According to ML-r²SCANh, AcPdTeO6 (space group P-31c, No. 163) (remark: without LO-TO splitting) has an ω_max(Γ) of 703 cm-1.
According to ML-r²SCAN+U, InLiO4 (space group Fddd, No. 70) (remark: without LO-TO splitting) has an ω_max(Γ) of 955 cm-1.
At the ML-r²SCAN+rVV10 level, SrNbO4·2H2O (space group C2/c) (remark: without LO-TO splitting) shows an ω_max(Γ) of 3775 cm-1.
According to ML-r2SCAN meta-GGA, Cd3Zn4F12 (space group Im-3, No. 204) (remark: without LO-TO splitting) has an ω_max(Γ) of 445 cm-1.
According to ML-r2SCAN meta-GGA, Sc16Ge15VO56 (space group R-3m) (remark: without LO-TO splitting) has an ω_max(Γ) of 831 cm-1.
At the ML-r²SCAN+U level, W5Re2O22 (space group C2, No. 5) (remark: without LO-TO splitting) shows an ω_max(Γ) of 1107 cm-1.
According to ML-r2SCAN meta-GGA, ThHf2F12 (space group C2/m, No. 12) (remark: without LO-TO splitting) has an ω_max(Γ) of 626 cm-1.
At the ML-r2SCAN meta-GGA level, RbAuO2 (space group Cmcm, No. 63) (remark: without LO-TO splitting) shows an ω_max(Γ) of 620 cm-1.
At the ML-r2SCAN meta-GGA level, Tb2O2Se (space group P-3m1) (remark: without LO-TO splitting) shows an ω_max(Γ) of 450 cm-1.
At the ML-HSE06 hybrid DFT level, ZrPbO4 (space group Cmmm) (remark: without LO-TO splitting) shows an ω_max(Γ) of 720 cm-1.
According to ML-r²SCAN+U, Tl2VO4 (space group P3, No. 143) (remark: without LO-TO splitting) has an ω_max(Γ) of 901 cm-1.
According to ML-r²SCAN+rVV10, Rb2BaPb2S4 (space group C2/m, No. 12) (remark: without LO-TO splitting) has an ω_max(Γ) of 273 cm-1.